Predictions of a model fitted to DFT for possibly hypothetical materials (not simulated directly):

Q: What does ML-r2SCAN give for Ta–Bi–Ga–O glass (16.1 at.% Ta, 10.7 at.% Bi, 6.7 at.% Ga and 66.4 at.% O) (remark: a learned potential made the glass)?
A: The static dielectric constant is 20.5.

Q: What does ML-r2SCAN+rVV10 give for Ti–Nb–Ge–O glass (12.9 at.% Ti, 10.7 at.% Nb, 7.9 at.% Ge and 68.5 at.% O) (remark: a learned potential made the glass)?
A: The E is 80 GPa.